Within ML-DFT (r2SCAN), a ScNi contact on AlP(001) is found to have an interface energy of -0.36 J m⁻².
YPd3 on O-terminated diamond(001) was studied in ML-DFT (r2SCAN), where its interface energy equals -3.23 J m⁻².
Within ML-DFT (r2SCAN), a Zr3Ir contact on Si(001) is found to have an interface energy of -0.41 J m⁻².
HfSi2 on 3C-SiC(110) was studied in ML-DFT (r2SCAN), where its interface energy equals 2.24 J m⁻².
Cr3Si on c-BN(001) was studied in ML-DFT (r2SCAN), where its interface energy equals 4.44 J m⁻².
Within ML-DFT (r2SCAN), an Y5Ge3 contact on AlAs(001) is found to have an interface energy of -0.40 J m⁻².
an Y5Ge3 contact on GaAs(110) was studied in ML-DFT (r2SCAN), where its interface energy equals -0.86 J m⁻².
Within ML-DFT (r2SCAN), a NiSi2 contact on InAlP2(110) is found to have an interface energy of 0.88 J m⁻².
Within ML-DFT (r2SCAN), ZrGe2 on AlGaN2(10-10) is found to have an interface energy of 0.94 J m⁻².
an YGa contact on Ga2AsP(110) was studied in ML-DFT (r2SCAN), where its interface energy equals -0.53 J m⁻².
Within ML-DFT (r2SCAN), a ScB2 contact on ZnO(000-1) is found to have an interface energy of -3.85 J m⁻².
an YC2 contact on Si(001), with Hf segregated at the interface was studied in ML-DFT (r2SCAN), where its interface energy equals 0.19 J m⁻².
a CoSn2 contact on GaN(0001) was studied in ML-DFT (r2SCAN), where its interface energy equals 1.26 J m⁻².
Within ML-DFT (r2SCAN), a HfC contact on GaP(001) is found to have an interface energy of 0.71 J m⁻².
NbB2 on InAs(001) was studied in ML-DFT (r2SCAN), where its interface energy equals 1.38 J m⁻².
an AuSn contact on Cd2SeTe(110) was studied in ML-DFT (r2SCAN), where its interface energy equals 0.51 J m⁻².